Neural-network predictions for possibly hypothetical materials.

ML-r2SCAN+rVV10 gives Mn6V6H5I5F2 (space group C2/m) a hole effective mass mp* of 6.5 m₀. ML-r2SCAN+rVV10 gives NaSiBO4 (space group No. 82) a hole effective mass mp* of 5.4 m₀. ML-r2SCAN meta-GGA gives Mn3Mg3Ba2SO14 (space group No. 127) a hole effective mass mp* of 5.0 m₀. ML-r2SCAN meta-GGA gives V15NbSr24O64 (space group No. 160) a hole effective mass mp* of 14.3 m₀. ML-r2SCAN+rVV10 gives SnAs4Se7 (space group No. 164) a hole effective mass mp* of 0.38 m₀. ML-r2SCAN+rVV10 predicts that ordered NaI0.25Br0.75 (space group No. 65) has a hole effective mass mp* of 1.97 m₀. ML-r2SCAN+rVV10 predicts that Hg10H17NO3Mo (space group P-1) has a hole effective mass mp* of 1.00 m₀. ML-r2SCAN+rVV10 gives Sr16H20CaO10 (space group No. 2) a hole effective mass mp* of 4.7 m₀. ML-r2SCAN+rVV10 gives SrRaTe2 (space group No. 166) a hole effective mass mp* of 0.72 m₀. ML-r2SCAN+rVV10 predicts that Na3AuO(OH)4·2H2O (space group No. 2) has a hole effective mass mp* of 9.8 m₀. ML-r2SCAN+U predicts that CrLiCs2F6 (space group No. 164) has a hole effective mass mp* of 48 m₀. ML-r2SCAN+rVV10 predicts that AgC4N3 (space group No. 46) has a hole effective mass mp* of 3.15 m₀. ML-r2SCAN+U predicts that Mo3Ni2Li2O12 (space group No. 123) has a hole effective mass mp* of 6.2 m₀. ML-r2SCAN+rVV10 gives P2Se5S5Br2 (space group No. 123) a hole effective mass mp* of 1.73 m₀. ML-r2SCAN+rVV10 predicts that C24H23NO5S (space group No. 1) has a hole effective mass mp* of 13.7 m₀. ML-r2SCAN meta-GGA predicts that NbNa2RbO4 (space group No. 11) has a hole effective mass mp* of 7.5 m₀. ML-r2SCAN meta-GGA gives BaAg(InO4)2 (space group P-1) a hole effective mass mp* of 4.3 m₀. ML-r2SCAN+rVV10 predicts that PbBiS3Cl (space group P1) has a hole effective mass mp* of 1.11 m₀. ML-r2SCAN+rVV10 gives C14H14Cl2N2ONi (space group No. 2) a hole effective mass mp* of 12.3 m₀. ML-r2SCAN+U+rVV10 gives MnPtF6 (space group R-3) a hole effective mass mp* of 6.1 m₀. ML-r2SCAN+rVV10 predicts that Lu4InSiSbPb2Se13 (space group P-4) has a hole effective mass mp* of 1.92 m₀. ML-r2SCAN meta-GGA predicts that K2AgAlP2 (space group Ibam) has a hole effective mass mp* of 0.66 m₀. ML-r2SCAN+U gives VNpCaO6 (space group No. 2) a hole effective mass mp* of 11.0 m₀. ML-r2SCAN+rVV10 predicts that Bi8Sc3Eu8Cs4Fr (space group No. 1) has a hole effective mass mp* of 29.4 m₀.